Estimates from a network trained on simulations for known or invented materials (not first-principles results)

crystal, theory, remark, formation energy [eV/atom]
glassy La₀.₈₁Al₀.₁₈In₀.₀₁O₁.₅, ML-r2SCAN+rVV10, a learned potential made the glass, -3.60
amorphous Y39Si36La25 oxide, ML-r2SCAN+rVV10, a learned potential made the glass, -3.56
glassy Ge₆Sb₃Se₈₅Si₆, ML-r2SCAN+rVV10, a learned potential made the glass, -0.06
glassy Ge₄₁S₁₄Se₄₅, ML-r2SCAN+rVV10, a learned potential made the glass, -0.19
glassy W₀.₆₇In₀.₃₃O₂.₅₀₅, ML-r2SCAN+rVV10, a learned potential made the glass, -2.16
glassy Al₀.₃₉Si₀.₃₄Hf₀.₂₇O₁.₈₀₅, ML-r2SCAN+rVV10, a learned potential made the glass, -3.24
glassy Ta₀.₃₉Zr₀.₃₂Ge₀.₂₉O₂.₁₉₅, ML-r2SCAN+rVV10, a learned potential made the glass, -2.85
glassy 54.5Ta₂O₅-24.1Bi₂O₃-21.4MgO (mol%), ML-r2SCAN+rVV10, a learned potential made the glass, -2.67
glassy Ta₀.₈₁Sc₀.₁₉O₂.₃₁, ML-r2SCAN+rVV10, a learned potential made the glass, -3.16
melt-quenched amorphous B₂₄Fe₆₆Nb₁₀, ML-r²SCAN, a learned potential made the glass, 0.00
glassy Ta₀.₇Al₀.₃OxNy (N/(N+O) = 0.16), ML-r2SCAN+rVV10, a learned potential made the glass, -2.77
glassy Zn₀.₄₈Ga₀.₃₄Si₀.₁₈O₁.₃₅, ML-r2SCAN+rVV10, a learned potential made the glass, -2.04
glassy Zn₀.₄₅Ga₀.₂₇Sn₀.₂₃In₀.₀₅O₁.₃₉, ML-r2SCAN+rVV10, a learned potential made the glass, -1.75
glassy Si₀.₈₈Al₀.₁₂OxNy (N/(N+O) = 0.61), ML-r2SCAN+rVV10, a learned potential made the glass, -1.74
glassy Al₀.₅₃Zr₀.₂₄Si₀.₂₃OxNy (N/(N+O) = 0.15), ML-r2SCAN+rVV10, a learned potential made the glass, -2.93
glassy As₆P₅Se₆₆Si₂₃, ML-r2SCAN+rVV10, a learned potential made the glass, -0.28
glassy Si₀.₅C₀.₃₁N₀.₁₉ (ρ = 2.122 g/cm³), ML-r2SCAN+rVV10, a learned potential made the glass, 0.02
amorphous Co95O5 at 2.232 g/cm³, ML-r2SCAN+rVV10, a learned potential made the glass, 0.12
glassy As₂₂Ge₃₀Sb₄₈, ML-r2SCAN+rVV10, a learned potential made the glass, 0.14
amorphous Al77Si15Zr8, ML-r²SCAN, a learned potential made the glass, -0.04
glassy Si₀.₄₉Sn₀.₄₂B₀.₀₉O₁.₉₅₅, ML-r2SCAN+rVV10, a learned potential made the glass, -2.34
amorphous Bi61Sb8Se31, ML-r2SCAN+rVV10, a learned potential made the glass, -0.13
amorphous Zr60Ba40 oxynitride with 33% N, ML-r2SCAN+rVV10, a learned potential made the glass, -2.78
amorphous Si46Ti42Zr12 oxide, ML-r2SCAN+rVV10, a learned potential made the glass, -3.15